- AgScO2 [I41/amd]: ML-HSE06 estimated band gap 2.46 eV
- TiSi(110) contact to TbPO₄(110): ML-r2SCAN+rVV10 with HSE06 band edges (remark: this method failed a lab check; 4f levels left out) electron Schottky barrier 2.84 eV
- CdZn₂S₃ [Cc], S-on-Zn antisite defect: ML-r2SCAN with HSE06 band edges (remark: further charges may be stable) ε(1+/0) − Ev 0.80 eV
- Ir₄GaAs₃ [Cm], (1 1 -1)-oriented surface: ML-r2SCAN γ_surf 1.18 J m-2